ML estimates for known or invented materials (not first-principles results).

[ML-hybrid DFT (HSE06)] ZnSiAsP (space group I2_12_12_1, #24), (001) slab, from the bulk band edges: IP = 5.84 eV
[ML-hybrid DFT (HSE06)] NaLuS2 (sodium lutetium sulfide) (space group R-3m, #166), Sr substitutional on Lu (remark: further charges may be stable): ε(+/0) − Ev = 0.12 eV